Surrogate-model predictions

ML-predicted HSE06 predicts that the nearest-neighbour pair of N at an interstitial site and Ag at a site normally held by Si in diamond cubic Si in Fd-3m has a defect-pair binding energy for Ag_Si(0) + N_i(0) → Ag_Si–N_i(0) of 1.45 eV.

ML-HSE06 gives a vacancy on the Se site beside substitutional Ti on the Zn sublattice in zinc-blende ZnSe an energy released by the reaction Ti_Zn(0) + v_Se(+2) → Ti_Zn–v_Se(+2) of 0.47 eV.

estimated HSE06 gives the Al_B-Ca_B pair in bulk hexagonal BN a binding energy (positive if they attract) (Fermi level at the conduction band's bottom) of -0.45 eV.

ML-HSE06 predicts that one Sn atom in place of a host C atom with an extra F atom between lattice sites as its nearest neighbour in cubic diamond (C) (remark: shallow levels aren't counted) has a 0/-1 level below the conduction band minimum of 4.3 eV.

estimated HSE06 gives tin on the silicon site beside gallium at an oxygen site in low quartz (SiO2) a binding energy of the neutral pair of 1.43 eV.

ML-predicted HSE06 predicts that cadmium substituting for hafnium paired with interstitial oxygen in monoclinic HfO2 (remark: shallow levels aren't counted) has a ε(+1/0) above the valence band maximum of 0.7 eV.

ML-r2SCAN gives Ge_i(-2) in AlN in P63mc (wurtzite) a diffusion barrier of 1.53 eV.

ML-predicted HSE06 gives Zr at a site normally held by Ga and the Fe_Ga substitutional defect on neighbouring sites in zinc-blende GaP a binding energy at E_F = the conduction band's bottom of 0.15 eV.

ML-HSE06 predicts that the 1NN complex of Ta on the W sublattice with Ta substituting for W in tungstenite (WS2) in P63/mmc has an energy gain upon Ta_W(-1) + Ta_W(-1) → Ta_W–Ta_W(-2) of -0.63 eV.

estimated HSE06 predicts that Mg_int in the 0 charge state in HfZrO4 in Pc (ordered ferroelectric) has an energy barrier for diffusion (excluding formation) of 1.71 eV.

surrogate r2SCAN gives the +3 state of Sb on interstitial sites in tetragonal ZrO2 a migration enthalpy of 1.89 eV.

ML-predicted HSE06 predicts that the nearest-neighbour pair of an extra Li atom between lattice sites and Sn at a site normally held by Ga in zinc-blende GaAs has a binding energy (positive if they attract) (Fermi level at the valence band's top) of -0.32 eV.

estimated r2SCAN predicts that the interstitial Bi atom in charge state -1 in MgO in Fm-3m (rock-salt) has a hopping barrier for long-range diffusion of 0.99 eV.

ML-predicted HSE06 gives Al on Ga's site next to interstitial F in β-Ga2O3 (remark: shallow levels aren't counted) an energy of the +1/0 transition above the valence band top of 0.58 eV.

estimated HSE06 gives a single H interstitial directly beside a single Sr atom replacing In in zinc-blende InP in F-43m a binding energy (positive if they attract) (between neutral defects) of 2.17 eV.

estimated HSE06 gives Fe replacing an Y atom beside B at an Y site in cubic Y2O3 in Ia-3 (remark: shallow levels aren't counted) a E(+2/+1) − E_VBM of 0.77 eV.

ML-estimated r2SCAN predicts that diffusing W interstitials in the +4 charge state in GeO2 in P3121 (α-quartz) has a hopping barrier for long-range diffusion of 1.44 eV.

ML-predicted HSE06 gives N on Se's site next to Te on Se's site in 2H-WSe2 in P63/mmc a binding energy (attraction positive) for N_Se(0) + Te_Se(0) → N_Se–Te_Se(0) of 0.11 eV.

ML-estimated HSE06 gives Au replacing a Si atom paired with N substituting for C in 3C-SiC in F-43m (remark: shallow levels aren't counted) a thermodynamic charge transition level (0/-1) from the valence band of 1.05 eV.

estimated r2SCAN predicts that Sn migration by the interstitial mechanism in ZnTe in F-43m (zinc-blende, charge +2) has a migration barrier of 0.97 eV.

estimated HSE06 predicts that beryllium in place of one titanium atom paired with a N_i interstitial in anatase TiO2 in I41/amd (remark: shallow levels aren't counted) has a thermodynamic charge transition level (+3/+1) from the valence band of 1.92 eV.

surrogate HSE06 gives a complex of barium in place of one germanium atom and nitrogen on the germanium site in diamond-cubic Ge in Fd-3m a binding energy of the complex formed via Ba_Ge(0) + N_Ge(-1) → Ba_Ge–N_Ge(-1) of 2.38 eV.

ML-predicted HSE06 predicts that the 1NN complex of the Ca_Ga substitutional defect with substitutional S on the O site in InGaZnO4 in P2/m (an ordered alloy) has a binding energy (positive if they attract) (Fermi level at the valence band's top) of 1.85 eV.

ML-predicted r2SCAN predicts that P substituting Ru and migrating via a Ru vacancy in Ru (hcp) has a migration barrier of 1.79 eV.

ML-predicted HSE06 gives the I-on-O substitution and a single Al vacancy on neighbouring sites in α-Al2O3 (remark: shallow levels aren't counted) a ε(0/-2) above the valence band maximum of 2.62 eV.

surrogate HSE06 predicts that the Cu_In-Cu_i complex in CuAu-I ordered InGaAs2 (an ordered alloy) has a binding energy (positive if they attract) (Cu_In(-2) + Cu_i(+1) → Cu_In–Cu_i(-1)) of 0.92 eV.

ML-predicted HSE06 gives Re(i)(+2) in Si3N4 in P63/m (β-phase) a migration energy of 0.94 eV.

ML-predicted HSE06 predicts that the Se-on-N substitution in the first coordination shell of an extra F atom between lattice sites in orthorhombic Si2N2O has a reaction energy gain for Se_N(+1) + F_i(-1) → Se_N–F_i(0) of 1.52 eV.

ML-HSE06 predicts that the F_Si-O_i complex in SiGe, ordered as zinc blende (the real alloy is random) (remark: shallow levels aren't counted) has a 0/-1 charge-state transition energy above the VBM of 0.74 eV.

surrogate HSE06 predicts that a complex of Mg in place of one Zn atom and a F atom at an interstitial site in wurtzite ZnO in P63mc has an association energy for Mg_Zn(0) + F_i(0) → Mg_Zn–F_i(0) of 0.31 eV.

surrogate r2SCAN gives substitutional C on the As sublattice diffusing with a As vacancy, q = 0 in zinc-blende AlAs a diffusion barrier of 2.59 eV.

ML-predicted HSE06 gives F on the O sublattice directly beside a single F atom replacing O in cuprite Cu2O a binding energy at E_F = the valence band's top of -0.44 eV.